Surrogate-model predictions

| Formula | Functional | Remark | Result |
|---|---|---|---|
| P63/mmc Ru(0001) on Fm-3m Co2MnSn(110) | estimated r2SCAN+rVV10 | - | separation work 4.53 J m-2 |
| triiron aluminide (100)/tantalum arsenide (103) | estimated r2SCAN+rVV10 | - | separation work 3.12 J m-2 |
| strontium orthotitanate (001)/zinc germanium arsenide (100) | estimated r2SCAN+rVV10 | - | separation work 1.08 J m-2 |
| Tl(0001) on Mg-ended KMgF3(001) (cubic perovskite structure) | estimated r2SCAN+rVV10 | this method failed a lab check: a work of adhesion's change between two substrates | ideal work of separation (W_sep) 0.33 J m-2 |
| magnesium orthosilicate (101)/magnesium germanium arsenide (100) | estimated r2SCAN+rVV10 | - | separation work 1.47 J m-2 |
| InGaN2 (110) [wurtzite (10-10)]/bismuth oxyselenide (112) | estimated r2SCAN+rVV10 | - | separation work 1.66 J m-2 |
| dinickel silicide (100)/Bi12GeO20 (100) | estimated r2SCAN+rVV10 | this method failed a lab check: work of separation | separation work 1.25 J m-2 |
| Ti8C5 (01-12)/palladium monosilicide (101) | estimated r2SCAN+rVV10 | - | separation work 2.94 J m-2 |